Approximate values: calculated results with some random noise added.

For the metastable transition level (4+/5+) below E$_c$ for the $\mathrm{Mg_{Ga}}$–$\mathrm{S_{O}}$ complex in beta-Ga$_2$O$_3$ (C2/m) (remark: Mg_Ga–S_O(+5) has rearranged away from the named sites; Mg_Ga–S_O(+5) may not be converged), the approximate HSE06 value is about 1.59 eV.
For the Sn_Si defect at film site 8 of Si/a-Ti$_{0.62}$Si$_{0.38}$ interface sample 2 (coordination environment: 8 Ti, 1 Si), the change in n-type Schottky barrier height expected from approximate HSE06 + SOC is 0.07 eV.
Within approximate r2SCAN, the ΔE relative to the closest pair (lowest found, q = +4, d = 3.73 Å) for the $\mathrm{W_{Hf}}$–$\mathrm{V_{O}}$ complex in monoclinic HfO$_2$ (P2$_1$/c) comes to about 0.06 eV.
Our approximate r2SCAN estimate of the migration barrier along [0 0 1] for interstitial indium diffusion in zircon-type HfSiO$_4$ (I4$_1$/amd, q=+1) is 0.5 eV.
Approximate r2SCAN+rVV10 with HSE06 band edges predicts the CBO (SrFI − MoTe$_2$) for SrFI on MoTe2 to be 1.5 eV.
The predicted triple acceptor level (3-/2-) above E$_v$ for the $\mathrm{Be_{B}}$–$\mathrm{V_{B}}$ complex in zinc-blende BN (remark: Be_B–v_B(-3) may not be converged; Be_B–v_B can rearrange into a lower defect), using approximate r2SCAN, is about 2.20 eV.
The approximate HSE06 max. E$_{TS}$ over solute jumps for the calcium–vacancy pair moving on the indium sublattice in bixbyite In$_2$O$_3$ (Ia$\bar{3}$, q=-4) (remark: The guest and the vacancy have formal charges of one sign, so they may repel, and be kept together only by the definition) is about 2.3 eV.
